# A fitted model's guesses for real and hypothetical materials

Calculations on the PbHf0.25Sn0.75O3/AgNb0.75Sb0.25O3 interface (substrate: BaSn0.5Ge0.5O3(001)) with an ML model of a dielectric-dependent hybrid + SOC (remark: this method failed a lab check) yield a valence-band offset (PbHf0.25Sn0.75O3 minus AgNb0.75Sb0.25O3) of 0.12 eV.

With an ML model of a dielectric-dependent hybrid + SOC, we obtain for β-Al0.75Ga1.25O3/β-AlGaO3 on β-Al0.25Ga1.75O3(010) (remark: this method failed a lab check) a valence-band offset (β-Al0.75Ga1.25O3 minus β-AlGaO3) of 0.03 eV.

Calculations on the SrSnO3/Ba0.5Sr0.5Zr0.75Sn0.25O3 interface (substrate: Ba0.5Pb0.5Hf0.75Sn0.25O3(001)) with an ML model of a dielectric-dependent hybrid + SOC (remark: this method failed a lab check) yield a valence-band offset (SrSnO3 minus Ba0.5Sr0.5Zr0.75Sn0.25O3) of -0.07 eV.

With an ML model of a dielectric-dependent hybrid + SOC, we obtain for the AgNbO3/KTa0.5Nb0.5O3 interface (substrate: Ba0.5Pb0.5TiO3(001)) (remark: this method failed a lab check) a valence-band offset (AgNbO3 minus KTa0.5Nb0.5O3) of 0.78 eV.

Calculations on the KTaO3/PbHf0.25Ti0.75O3 interface (substrate: KTa0.25Nb0.75O3(001)) with an ML model of a dielectric-dependent hybrid + SOC (remark: this method failed a lab check) yield a valence-band offset (KTaO3 minus PbHf0.25Ti0.75O3) of -1.08 eV.

With an ML model of a dielectric-dependent hybrid + SOC, we obtain for the KTaO3/Sr0.5Pb0.5ZrO3 interface (substrate: Ba0.5Pb0.5Hf0.25Sn0.75O3(001)) (remark: this method failed a lab check) a valence-band offset (KTaO3 minus Sr0.5Pb0.5ZrO3) of -0.75 eV.

With an ML model of a dielectric-dependent hybrid + SOC, we obtain for the BiAlO3/CaHf0.5Ti0.5O3 interface (substrate: Sr0.5Ca0.5GeO3(001)) (remark: this method failed a lab check) a valence-band offset (BiAlO3 minus CaHf0.5Ti0.5O3) of 0.96 eV.

With an ML model of a dielectric-dependent hybrid + SOC, we obtain for Sr0.5Pb0.5HfO3/SrZr0.5Hf0.5O3 on PbHf0.25Ti0.75O3(001) (remark: this method failed a lab check) a valence-band offset (Sr0.5Pb0.5HfO3 minus SrZr0.5Hf0.5O3) of 1.31 eV.